Estimates for ideal, clean interfaces

1. P4/mmm MnGa(001) on Fm-3m CoSi2(111): surrogate r²SCAN+rVV10 work of separation 3.6 J/m²
2. Fm-3m Na2Se(110) on P4/mmm K2PtCl4(001): surrogate r²SCAN+rVV10 work of separation 0.2 J/m²
3. InGaSb2 (112) [zincblende (110)]/HgCdTe2 (100) [zincblende (110)] interface: surrogate r²SCAN+rVV10 work of separation 0.9 J/m²
4. yttrium monosilicide (111)/magnesium silicon arsenide (110) interface: surrogate r²SCAN+rVV10 (remark: this method failed a lab check: work of separation) work of separation 1.5 J/m²
5. I4/mmm NbPd3(101) on Cmcm Hf3AlN(001): surrogate r²SCAN+rVV10 work of separation 4 J/m²
6. NbRh3 (110)/lithium peroxide (0001) interface: surrogate r²SCAN+rVV10 (remark: this method failed a lab check: work of separation) work of separation 4.7 J/m²
7. TiAlN2 (001) [rock salt (100)]/ScPt (111) interface: surrogate r²SCAN+rVV10 work of separation 2.2 J/m²
8. hafnium trisulfide (001)/aluminum antimonide (110) interface: surrogate r²SCAN+rVV10 work of separation 0.4 J/m²
9. HoRh (111)/titanium disilicide (001) [Fddd] interface: surrogate r²SCAN+rVV10 work of separation 3.8 J/m²
10. ScPt (110)/yttrium scandate (001) interface: surrogate r²SCAN+rVV10 (remark: this method failed a lab check: work of separation) work of separation 2.3 J/m²
11. trivanadium silicide (110)/rubidium chloride (110) interface: surrogate r²SCAN+rVV10 (remark: this method failed a lab check: work of separation) work of separation 0.8 J/m²
12. tungsten diphosphide (021)/lutetium orthovanadate (110) interface: surrogate r²SCAN+rVV10 (remark: this method failed a lab check: work of separation) work of separation 0.5 J/m²